According to ML-r2SCAN meta-GGA, Ir3AlFe2 in P4/mmm has a transverse sound speed of 2.78 km/s.
According to ML-r2SCAN meta-GGA, SrCaIn2Ir in R3m has a transverse sound speed of 1.75 km/s.
At the ML-r2SCAN meta-GGA level, UCoSn in P-62m shows a transverse sound speed of 2.12 km/s.
According to ML-r2SCAN+U, AlZn2Fe11BO21 in Pbam has a transverse sound speed of 3.87 km/s.
According to ML-r2SCAN+rVV10, Cs2Cd3Ge2S8 in P-1 has a transverse sound speed of 1.62 km/s.
According to ML-r2SCAN meta-GGA, LaAl in P6_3/mmc has a transverse sound speed of 2.59 km/s.
According to ML-r2SCAN meta-GGA, Sr5Zn14Ag2Pt2 in P2_1/c has a transverse sound speed of 1.78 km/s.
At the ML-r2SCAN+U level, Mn3VAg8Sb4O24 in P2_1/m shows a transverse sound speed of 2.69 km/s.
At the ML-r2SCAN+rVV10 level, GeSe in P3m1 shows a transverse sound speed of 1.90 km/s.
According to ML-r2SCAN meta-GGA, LiPd7 in Fm-3m has a transverse sound speed of 2.25 km/s.
According to ML-r2SCAN meta-GGA, SrAuO in P-62m has a transverse sound speed of 1.79 km/s.
According to ML-r2SCAN+rVV10, C25H24AuN8O3P in P1 has a transverse sound speed of 1.58 km/s.